Machine-learning estimates, not calculations

Compound; Case; Functional; Remark; Result
2H-MoS2; nearest-neighbour pair of a vacancy on the S sublattice and a single N atom replacing S; estimated HSE06; shallow levels aren't counted; 0/-1 ionization level above the VBM 0.62 eV
rutile SnO2; Ba on Sn's site next to Cl on O's site; ML-estimated HSE06; shallow levels aren't counted; thermodynamic charge transition level (+2/+1) from the valence band 0.34 eV
ferroelectric orthorhombic HfO2; C occupying one O site with the Lu_Hf substitutional defect as its nearest neighbour; estimated HSE06; shallow levels aren't counted; transition level above valence band (+5/+3) 2.65 eV
antiferrodistortive SrTiO3; C_O-N_O pair; surrogate HSE06; shallow levels aren't counted; ε(+3/+1) − E_V 2.69 eV